Calculated results with some random noise added

With approximate hybrid DFT (HSE06), we obtain for a defect pair of a substitutional Zr impurity at the La site and a substitutional F impurity at the O site (Zr<sub>La</sub>–F<sub>O</sub>) in A-La<sub>2</sub>O<sub>3</sub> a (-/0) CTL below the CBM of 0.37 eV. With approximate hybrid DFT (HSE06), we obtain for a defect pair of the O vacancy and a substitutional Zr impurity at the In site (V<sub>O</sub>–Zr<sub>In</sub>) in bixbyite In<sub>2</sub>O<sub>3</sub> a (+/2+) CTL below the CBM of 0.58 eV. Calculations on a defect pair of the Si vacancy and a substitutional Sb impurity at the Si site (V<sub>Si</sub>–Sb<sub>Si</sub>) in zincblende Si<sub>0.5</sub>Ge<sub>0.5</sub> (ordered alloy structure) with approximate hybrid DFT (HSE06) (remark: Sb_Si–v_Si(-1) can rearrange into a lower defect; Sb_Si–v_Si(-2) can rearrange into a lower defect; Sb_Si–v_Si can rearrange into a lower defect) yield a (2-/-) CTL below the CBM of 0.48 eV. With approximate hybrid DFT (HSE06), we obtain for a defect pair of a substitutional Zn impurity at the Al site and a substitutional Cl impurity at the O site (Zn<sub>Al</sub>–Cl<sub>O</sub>) in corundum (Al<sub>2</sub>O<sub>3</sub>) a (+/2+) CTL below the CBM of 7.33 eV. With approximate hybrid DFT (HSE06), we obtain for O on N's site next to a vacancy of N in Si2N2O (Cmc21) (remark: O_N–v_N(+4) can rearrange into a lower defect; O_N–v_N(+4) may not be converged; at or just beyond a band edge in HSE06) a (2+/4+) CTL below the CBM of 6.88 eV. With approximate hybrid DFT (HSE06), we obtain for interstitial O next to interstitial O in cubic Y2O3 (Ia-3) a (2-/0) CTL below the CBM of 4.1 eV. With approximate hybrid DFT (HSE06), we obtain for Hf on Ga's site next to N on O's site in β-Ga2O3 (C2/m) a (+/2+) CTL below the CBM of 3.06 eV. Calculations on interstitial O next to interstitial O in HfZrO4 (Pc) (an ordered alloy) with approximate hybrid DFT (HSE06) yield a (0/2+) CTL below the CBM of 4.53 eV. With approximate hybrid DFT (HSE06), we obtain for Mg vacancy in MgO (Fm-3m) a (2-/-) CTL below the CBM of 5.04 eV. Calculations on a substitutional W impurity at the Hf site (W<sub>Hf</sub>) in orthorhombic HfO<sub>2</sub> (Pca2<sub>1</sub>, No. 29) with approximate hybrid DFT (HSE06) (remark: some electrons of W_Hf(-4) may be the host's own; some electrons of W_Hf(-6) may be the host's own; W_Hf(-6) may not be converged; the host may rearrange around W_Hf(-6)) yield a (6-/4-) CTL below the CBM of 0.37 eV. With approximate hybrid DFT (HSE06), we obtain for a defect pair of a H interstitial and a substitutional Ga impurity at the Sn site (H<sub>i</sub>–Ga<sub>Sn</sub>) in rutile SnO<sub>2</sub> (P4<sub>2</sub>/mnm, No. 136) a (0/+) CTL below the CBM of 2.37 eV. Calculations on a substitutional Ga impurity at the Sn site (Ga<sub>Sn</sub>) in romarchite (SnO) with approximate hybrid DFT (HSE06) yield a (-/0) CTL below the CBM of -0.08 eV.